Machine-learning estimates, not calculations

[ML-r2SCAN+rVV10] copper (110) [Fm-3m] grown on Sr₂PdO₃ (001) [Immm] (remark: this method failed a lab check: work of separation): work of separation = 1.38 J/m²
[ML-r2SCAN+rVV10] gold (111) [Fm-3m] grown on TbZn (110) [Pm-3m]: work of separation = 2.83 J/m²